Estimates for ideal, clean interfaces

When YbIn (111) (Pm-3m) grown on TbHg (111) (Pm-3m) is calculated with ML-r2SCAN+rVV10, the ideal work of separation (W_sep) is 2.8 J m⁻².
We ran ML-r2SCAN+rVV10 on P-3m1 Ta2C(0001) on P6/mmm AlB2(0001) and found that its ideal work of separation (W_sep) is 6.6 J m⁻².
When P-6m2 MoC(11-20) on Pm-3m Ni3Si(110) is calculated with ML-r2SCAN+rVV10, the ideal work of separation (W_sep) is 4.6 J m⁻².
We ran ML-r2SCAN+rVV10 on Zn3Mo2O9 (001) (P21/m) grown on Ho2O3 (100) (Ia-3) and found that its ideal work of separation (W_sep) is 1.4 J m⁻².
When Re (10-11) (P63/mmc) grown on TaP (103) (I41md) is calculated with ML-r2SCAN+rVV10, the ideal work of separation (W_sep) is 4.5 J m⁻².
We ran ML-r2SCAN+rVV10 on Ni3B (010) (Pnma) grown on Nb3S4 (11-20) (P63/m) and found that its ideal work of separation (W_sep) is 2.5 J m⁻².
When LiGa (111) (Fd-3m) grown on Ge2ON2 (110) (Cmc21) is calculated with ML-r2SCAN+rVV10 (remark: this method failed a lab check: work of separation), the ideal work of separation (W_sep) is 2.3 J m⁻².
When VB2 (10-12) (P6/mmm) grown on CuTe (001) (Pmmn) is calculated with ML-r2SCAN+rVV10, the ideal work of separation (W_sep) is 1.5 J m⁻².